Estimated by a model fitted to DFT

copper dialuminide (110) (I4/mcm)/niobium phosphide (001) (I4_1md) stack | ML-r2SCAN+rVV10 | work of interfacial separation: 3.73 J/m2